Estimated by a model fitted to DFT

When Sc on Hf's site next to Se on O's site in monoclinic HfO2 [P21/c] is calculated with ML-hybrid DFT (HSE06) (remark: shallow levels aren't counted), the (+7/+5) level relative to the valence band maximum is 0.45 eV.
We ran surrogate hybrid DFT (HSE06) on the (C$_{O}$ + Cd$_{Al}$) complex in alpha-aluminium oxide [R$\bar{3}$c] (remark: shallow levels aren't counted) and found that its (+5/+3) level relative to the valence band maximum is 1.31 eV.
We ran ML-predicted hybrid DFT (HSE06) on the (P$_{Al}$ + Sc$_{Al}$) complex in wurtzite aluminium nitride [P6$_3$mc] (remark: shallow levels aren't counted) and found that its (+2/0) level relative to the valence band maximum is 3.76 eV.
We ran ML-estimated hybrid DFT (HSE06) on the (In$_{Ga}$ + Li$_{Ga}$) complex in β-gallia (remark: shallow levels aren't counted) and found that its (0/-1) level relative to the valence band maximum is 1.36 eV.
We ran estimated hybrid DFT (HSE06) on the (Si$_{N}$ + Sn$_{Si}$) complex in beta-trisilicon tetranitride (remark: shallow levels aren't counted) and found that its (-1/-3) level relative to the valence band maximum is 4.99 eV.
When Zn on Si's site next to interstitial N in 4H-SiC [P63mc] is calculated with ML-estimated hybrid DFT (HSE06) (remark: shallow levels aren't counted), the (-1/-2) level relative to the valence band maximum is 2.39 eV.
When the (Be$_{C}$ + N$_{i}$) complex in cubic diamond (carbon) is calculated with ML-hybrid DFT (HSE06) (remark: shallow levels aren't counted), the (+1/0) level relative to the valence band maximum is 1.46 eV.
When the (P$_{O}$ + Si$_{Zr}$) complex in hafnium zirconate (HfZrO$_4$) [Pc] (ordered arrangement of the alloy atoms) is calculated with estimated hybrid DFT (HSE06) (remark: shallow levels aren't counted), the (+5/+3) level relative to the valence band maximum is 2.23 eV.